Machine-learning estimates, not calculations

According to ML-estimated r²SCAN+rVV10, Fm-3m SrF2 (110)/Pmc21 ScAlN2 (010) [wurtzite (10-10)] has a W_sep of 1.2 J m⁻².
At the ML-estimated r²SCAN+rVV10 level, Fm-3m Ir (100)/P-43m Cu3TaS4 (100) (remark: this method failed a lab check: work of separation) shows a W_sep of 1.9 J m⁻².